Estimates from a network trained on simulations for real and hypothetical materials

Crystal	Space group	Method	Zero-point energy (ZPE) [meV/atom]
Cu3Tl3MgLi2Se14	P42/nmc, #137	ML-DFT-r2SCAN	25.6